Estimates, from a fitted model

Table. ML-estimated formation enthalpy [eV per atom].
TiV10O21: -2.59
NaH2F3: -2.17
Ho5(Fe2Gd)2: -0.08
KCo13: 0.04
Tb2SiO5: -3.71
Na2BaH4: -0.42
SrC5: -0.09
BiV3O9 (P21/c): -2.14
CaH2SO5: -1.98
CuW0.8S0.2O4: -1.67
Cs2LiYF6: -3.64
H3KIr2O6: -1.06
Sb4Ir: -0.33
CrNi: 0.02
potassium tetrabromoaluminate (KAlBr4): -1.67
Mg2ZrO4: -3.40